Estimated by a model fitted to DFT

estimated r2SCAN+rVV10 predicts that a film of rhombohedral thallium bismuth telluride (0001) on rhombohedral strontium nitride iodide (10-14) has an interfacial work of separation of 0.34 J/m2.

estimated r2SCAN+rVV10 predicts that a film of cubic lithium fluoride (100) on tetragonal InPS4 (100) has an interfacial work of separation of 0.16 J/m2.

estimated r2SCAN+rVV10 gives P42/mnm ZnF2(110) on P-4m2 Ga2AsP(100) [zincblende (110)] an interfacial work of separation of 0.51 J/m2.

estimated r2SCAN+rVV10 gives a film of hexagonal hafnium diboride (10-11) on orthorhombic thallium(III) fluoride (010) (remark: this method failed a lab check: work of separation) an interfacial work of separation of 4.08 J/m2.

estimated r2SCAN+rVV10 predicts that P63/mmc Os(10-10) on Pnma IrSi(101) has an interfacial work of separation of 4.55 J/m2.

estimated r2SCAN+rVV10 gives a film of rhombohedral gallium germanium telluride (0001) on tetragonal Ag2BaGeS4 (001) an interfacial work of separation of 0.28 J/m2.

estimated r2SCAN+rVV10 gives P21/m TaSe3(001) on Fm-3m Ag(111) an interfacial work of separation of 1.01 J/m2.

estimated r2SCAN+rVV10 predicts that a film of hexagonal technetium (0001) on trigonal silver subfluoride (01-11) has an interfacial work of separation of 2.53 J/m2.